Estimated by a model fitted to DFT

With estimated r2SCAN, we obtain for Bi interstitial migration in molybdenum(IV) sulfide (#194) (bulk 2H, 3+ charge state) a migration barrier of 1.58 eV.
Calculations on Ca migration by the interstitial mechanism in SiC (F-43m) (3C, charge +2) with ML-estimated HSE06 yield a migration barrier of 2.29 eV.
Calculations on diffusion of Zn-site Y via Zn vacancies in zinc monoselenide (#216) (zinc-blende, 1- charge state) with ML-HSE06 yield a migration barrier of 1.63 eV.
With ML-r2SCAN, we obtain for Ga interstitial migration in germanium oxide (#136) (rutile, 3+ charge state) a migration barrier of 0.22 eV.
With estimated HSE06, we obtain for I migration by the vacancy mechanism in Si2N2O (Cmc21) (orthorhombic, on N's site, paired with a vacancy of N, charge +1) a migration barrier of 4.86 eV.
With ML-predicted HSE06, we obtain for Sc interstitial migration in carbon (#227) (diamond-cubic, 1+ charge state) a migration barrier of 2.61 eV.
With ML-predicted HSE06, we obtain for vanadium interstitial migration in hafnium dioxide (#29) (polar orthorhombic, neutral charge state) a migration barrier of 2.28 eV.
With ML-predicted r2SCAN, we obtain for diffusion of Ag-site S via Ag vacancies in metallic silver (#225) (fcc) a migration barrier of 0.46 eV.
Calculations on Fe interstitial migration in silicon(IV) oxide (#154) (α-quartz, neutral charge state) with surrogate r2SCAN yield a migration barrier of 0.28 eV.
Calculations on As migration by the interstitial mechanism in YF3 (Pnma) (orthorhombic, charge +5) with ML-predicted HSE06 yield a migration barrier of 2.22 eV.
With ML-estimated r2SCAN, we obtain for diffusion of Al-site Ta via Al vacancies in aluminium oxide (#12) (θ-phase, 2- charge state) a migration barrier of 2.72 eV.
Calculations on Sb interstitial migration in aluminium arsenide (#216) (zinc-blende, 1- charge state) with ML-estimated HSE06 yield a migration barrier of 0.96 eV.
With surrogate r2SCAN, we obtain for N interstitial migration in lanthanum aluminum oxide (#167) (rhombohedral, 1- charge state) a migration barrier of 1.41 eV.
Calculations on P migration by the interstitial mechanism in GaN (P63mc) (wurtzite, charge +1) with ML-estimated HSE06 yield a migration barrier of 1.43 eV.
With estimated r2SCAN, we obtain for W interstitial migration in cadmium(II) telluride (#216) (zinc-blende, 3+ charge state) a migration barrier of 1.19 eV.
Calculations on Be interstitial migration in zinc telluride (#216) (zinc-blende, neutral charge state) with ML-r2SCAN yield a migration barrier of 0.62 eV.
Calculations on Ca migration by the vacancy mechanism in Si (Fd-3m) (diamond-cubic, on Si's site, paired with a vacancy of Si, charge -4) with surrogate r2SCAN yield a migration barrier of 2.56 eV.
With ML-estimated r2SCAN, we obtain for W migration by the vacancy mechanism in Ga2O3 (C2/m) (β-phase, on Ga's site, paired with a vacancy of Ga, charge 0) a migration barrier of 3.18 eV.
Calculations on Ta interstitial migration in aluminium nitride (#186) (wurtzite, 1+ charge state) with ML-estimated r2SCAN yield a migration barrier of 1.89 eV.
With estimated r2SCAN, we obtain for Sr migration by the interstitial mechanism in GaSb (F-43m) (zinc-blende, charge +2) a migration barrier of 1.36 eV.
Calculations on vanadium interstitial migration in dicopper oxide (#224) (cuprite, 3+ charge state) with surrogate r2SCAN yield a migration barrier of 0.95 eV.